Machine-learning estimates, not calculations

With surrogate HSE06, we obtain for Sn on Ti's site next to Y on Ti's site in anatase (TiO2) an energy lowering upon pairing, Sn_Ti(0) + Y_Ti(+1) → Sn_Ti–Y_Ti(+1) of 0.04 eV.

With estimated HSE06, we obtain for B at a site normally held by Zn and Zr substituting for Zn side by side in zinc-blende ZnSe a binding energy (positive if they attract) (B_Zn(+1) + Zr_Zn(+2) → B_Zn–Zr_Zn(+3)) of -0.44 eV.

With ML-HSE06, we obtain for a H_i interstitial beside arsenic replacing a tellurium atom in zinc-blende ZnTe a binding energy of the complex formed via As_Te(-1) + H_i(-1) → As_Te–H_i(-2) of -0.08 eV.

With ML-predicted HSE06, we obtain for F on O's site next to Mo on Hf's site in monoclinic HfO2 a complex binding energy, F_O(+1) + Mo_Hf(0) → F_O–Mo_Hf(+1) of -0.01 eV.

With estimated HSE06, we obtain for a complex of an interstitial O atom and the Nb-on-Y substitution at nearest-neighbour separation in cubic Y2O3 [Ia-3] an energy lowering upon pairing, Nb_Y(+2) + O_i(-2) → Nb_Y–O_i(0) of 1.52 eV.

Calculations on a B atom occupying an Al site paired with interstitial O in wurtzite AlN [P63mc] with estimated HSE06 yield a complex binding energy for total charge +1 of 1.22 eV.

With estimated HSE06, we obtain for a N_i interstitial beside Be at a Si site in Si-I a charge-conserving binding energy for Be_Si(-2) + N_i(+1) → Be_Si–N_i(-1) of 1.74 eV.

With surrogate HSE06, we obtain for Sb replacing a Mg atom next to substitutional Se on the O sublattice in periclase (MgO) a Fermi-level-dependent binding energy at the valence band's top of -1.57 eV.

Calculations on a single Mg atom replacing Hf adjacent to an extra H atom between lattice sites in Hf0.5Zr0.5O2 in hafnia's polar orthorhombic form, with Hf and Zr in alternate (001) planes with surrogate HSE06 yield a fixed-charge binding energy (q = -3) of -0.03 eV.

Calculations on the In_Ga-Sc_Ga pair in β-Ga2O3 with ML-estimated HSE06 yield a binding energy evaluated at the conduction band's bottom of 0.01 eV.

With ML-estimated HSE, we obtain for Na in an interstitial position complexed with vanadium in an interstitial position in wurtzite GaN a binding energy (positive if they attract) (Na_i(+1) + vanadium_i(+2) → Na_i–vanadium_i(+3)) of -0.66 eV.

Calculations on a complex of a Na atom occupying a La site and Si in place of one Al atom in rhombohedral LaAlO3 with ML-estimated HSE06 yield a fixed-charge binding energy for Na_La(-2) + Si_Al(+1) → Na_La–Si_Al(-1) of 0.34 eV.

Calculations on a Si atom occupying an Al site beside Sc at an Al site in zinc-blende AlAs [F-43m] with ML-estimated HSE06 yield a reaction energy gain for Sc_Al(0) + Si_Al(+1) → Sc_Al–Si_Al(+1) of 0.05 eV.

Calculations on Au on C's site next to Mg on C's site in diamond with surrogate HSE06 yield a binding energy (attraction positive) for Au_C(0) + Mg_C(+1) → Au_C–Mg_C(+1) of 6.33 eV.

With ML-predicted HSE06, we obtain for Mg substituting for La in the first coordination shell of one Te atom in place of a host O atom in hexagonal La2O3 a stabilization energy of the pair in Mg_La(-1) + Te_O(0) → Mg_La–Te_O(-1) of 1.11 eV.

Calculations on I on the O sublattice next to Ni occupying one Al site in alpha-Al2O3 with surrogate HSE06 yield a binding energy with pair and constituents neutral of 6.93 eV.